As8 Ga7 In1 (space group F-43m, #216), Fe_Ga by ML-HSE06 (remark: further charges may be stable) -> ε(1-/0) − E_v 0.35 eV
F7 Sr1 Ta1 (space group P2_1/m, #11), Li_Sr by ML-r2SCAN with HSE06 band edges (remark: further charges may be stable) -> ε(1-/0) − E_v 2.35 eV
CaWO4 (space group P21/c), interstitial H by ML-HSE06 (remark: further charges may be stable) -> ε(1-/0) − E_v 4.28 eV
pyrite PtN2, C_N by ML-r2SCAN with HSE06 band edges (remark: further charges may be stable) -> ε(1-/0) − E_v 0.11 eV